The following values are all machine-learning estimates of the named functional's results, rather than calculations or measurements. Some random noise has been added.

Based on ML-r2SCAN, the minimum segregation energy (interface minus semiconductor interior, at the most favourable site) for an extra N atom between lattice sites sitting between the Ta film and the Ge(111) surface (remark: an idealized interface) is estimated at -5.46 eV.
For interstitial Cl at the interface that Si(001) forms with amorphous Sn0.6Zn0.4O1.6 (remark: an idealized interface; a learned potential made the glass), ML-r2SCAN gives the bulk-to-interface transfer energy (dopant energy at the best interface site minus that in the semiconductor) as about -1.9 eV.
ML-r2SCAN puts the interfacial dopant segregation energy for the Nb interstitial at the interface between Tl and Ge(110) (remark: an idealized interface) at -1.41 eV.
For the bulk-to-interface segregation energy for O at an interstitial site sitting between the Zr5Ge3 film and the Si(110) surface (remark: an idealized interface), the ML-r2SCAN value is -0.37 eV.
We report the ML-r2SCAN segregation energy (energy change on moving the dopant from inside the semiconductor to its most stable interface site) for one Al atom in an interstitial position in the interfacial region of WGe2 (MoSi2 type)/Si(001) (remark: an idealized interface) as -2.2 eV.
As for Co at an interstitial site at the interface between ZrMo2 (relaxed from COD 1522745) and Si(110) (remark: an idealized interface), the segregation energy (dopant energy at the best interface site minus that inside the semiconductor) with ML-r2SCAN comes out at -3.8 eV.
Evaluating the interface segregation energy (lowest-energy interface site minus semiconductor bulk site) for the Au_i defect located at the Si(111)/V3Pd boundary (remark: an idealized interface) with ML-r2SCAN gives -3.0 eV.
Next is an interface between Sc (hcp) and Ge(110) containing the Ru interstitial (remark: an idealized interface), where ML-r2SCAN puts the bulk-to-interface transfer energy (dopant energy at the best interface site minus that in the semiconductor) at -3.0 eV.
For the Au_i defect at the interface of CoSi2 on Si(111) (remark: an idealized interface), the ML-r2SCAN energy of segregation (dopant at the optimal interface site minus dopant in the semiconductor) is -1.1 eV.
Method: ML-r2SCAN; property: segregation energy (best interface site versus semiconductor bulk, negative values favour pile-up); structure: Te at a site normally held by Si at the interface of Si(001) with an overlayer of GdSi2 (remark: an idealized interface); value: -3.22 eV.
ML-r2SCAN interface segregation energy (lowest-energy interface site minus semiconductor bulk site) for one Ru atom in an interstitial position at the interface that Si(001) forms with amorphous AlO1.29N0.14 (remark: an idealized interface; a learned potential made the glass): 0.0 eV.
For the interface segregation energy (lowest-energy interface site minus semiconductor bulk site) for the Hf_i defect at the interface of ScGe (CrB type) on SiGe(110) (remark: an idealized interface), the ML-r2SCAN value is -1.5 eV.
Our ML-r2SCAN estimate of the bulk-to-interface transfer energy (dopant energy at the best interface site minus that in the semiconductor) for substitutional N at the buried interface of WC-covered Si(001) (remark: an idealized interface) is -2.9 eV.
Here the bulk-to-interface segregation energy for the Ca/SiGe(110) heterointerface hosting a substitutional Bi atom (remark: an idealized interface) is given by ML-r2SCAN as about -1.19 eV.
Within the ML-r2SCAN approximation, the solute segregation energy (energy with the dopant at its preferred interface site less that with it in the semiconductor) for Ta at an interstitial site at the buried interface of amorphous AlLaO3-covered Ge(001) (remark: an idealized interface; a learned potential made the glass) takes the value -4.8 eV.
